Estimated by a model fitted to DFT

Sc2O3, W_Sc with a neighbouring V_Sc with charge 0, bixbyite
functional: estimated r2SCAN
energy barrier for diffusion (excluding formation): 3.35 eV

germanium, Ga_i, q = +3
functional: ML-estimated r2SCAN
kinetic barrier to long-range diffusion: 0.67 eV

monoclinic ZrO2, missing O atom paired with an extra, interstitial Be atom
functional: surrogate HSE06
binding energy of the neutral pair: 1.04 eV

wurtzite AlN (P63mc), antimony on the aluminum site beside a Mn_Al substitution
functional: surrogate HSE06
remark: shallow levels aren't counted
0/-1 ionization level above the VBM: 4.13 eV

InGaZnO4 (P2/m), nearest-neighbor pair of a vacancy on the indium site and cadmium substituting for indium, an ordered alloy
functional: ML-predicted HSE06
remark: shallow levels aren't counted
ε(-3/-4) referenced to the valence band edge: 2.07 eV

orthorhombic Si2N2O, Ti on the Si sublattice in the first coordination shell of a vacancy left by a missing Si atom
functional: ML-predicted HSE06
fixed-charge binding energy for Ti_Si(0) + v_Si(-2) → Ti_Si–v_Si(-2): 1.15 eV

α-Al2O3, C on the O sublattice and the Mn_Al substitutional defect side by side
functional: ML-HSE06
remark: shallow levels aren't counted
E_C − ε(+5/+4): 6.81 eV

rock-salt MgO, Ge substituting for Mg in the first coordination shell of one Br atom in place of a host O atom
functional: estimated HSE06
remark: shallow levels aren't counted
+3/+1 thermodynamic level (from VBM): 3.71 eV

litharge-type SnO, nearest-neighbor pair of an extra, interstitial tin atom and a C_i interstitial
functional: estimated HSE06
complex binding energy, C_i(0) + Sn_i(0) → C_i–Sn_i(0): 1.22 eV

HfO2, Cu_Hf–V_Hf pair [-6], monoclinic
functional: ML-estimated r2SCAN
migration barrier: 2.58 eV

anatase TiO2 (I41/amd), V_Ti defect next to La at a site normally held by Ti
functional: surrogate HSE06
binding energy in the neutral charge state: 1.04 eV

α-quartz SiO2, C on O's site next to Li on Si's site
functional: ML-predicted HSE06
remark: shallow levels aren't counted
energy of the +1/-1 transition below the conduction band bottom: 3.91 eV